Surrogate-model predictions

| Compound | Method | Remark | Work of separation [J/m²] |
|---|---|---|---|
| TiRu(100) covered by TaAs(001) | surrogate r2SCAN+rVV10 | - | 4.98 |
| CdSnAs$_{2}$(101) covered by Ta$_{5}$B$_{6}$(010) | surrogate r2SCAN+rVV10 | this method failed a lab check: work of separation | 1.68 |